# Machine-learning estimates for real and hypothetical materials (not calculations)

Calculations on C$_{27}$Ce$_9$N$_{13}$Na$_2$Zr$_{29}$ (space group I4/mmm) with ML-DFT-r2SCAN yield a D$_{calc}$ of 6.58 g/cm^3.

With ML-r2SCAN+rVV10, we obtain for O$_6$PuZr (space group C2/m) a D$_{calc}$ of 6.28 g/cm^3.

With ML-DFT-r2SCAN, we obtain for Bi$_4$Mn$_6$O$_{19}$ (space group I23) a D$_{calc}$ of 7.31 g/cm^3.

Calculations on Hg$_3$In$_4$S$_4$Sn$_6$Te$_8$ (space group P1) with ML-r2SCAN+rVV10 yield a D$_{calc}$ of 6.23 g/cm^3.